# Values estimated by a neural network for possibly hypothetical materials

IrPtGe2 (P21/m), (20-1) surface by ML-r2SCAN → work function 4.85 eV